ML-r²SCAN+U predicts that CaWCl5 (space group C2/c) has a hole mass of 7.5 m_e.
ML-r²SCAN+rVV10 predicts that SrY2S4 (space group Fd-3m) has a hole mass of 1.44 m_e.
ML-r²SCAN+rVV10 gives MnSb4Se7 (space group C2/m) a hole mass of 0.50 m_e.
ML-r²SCAN+rVV10 gives Rb5SnSb3 (space group Pnma) a hole mass of 2.00 m_e.